Formula  Space group  Case  Functional  E_ads of CO (RPBE) [eV]
Mn2Ni2Cu  Immm  (100) surface  ML-RPBE  -1.41